Approximate values from a learned model for materials that may not exist (not simulated directly):

| Crystal | Symmetry | Theory | Volume [A^3/atom] |
|---|---|---|---|
| LiPrO$_{2}$ | I4$_{1}$/amd | ML-r2SCAN | 13 |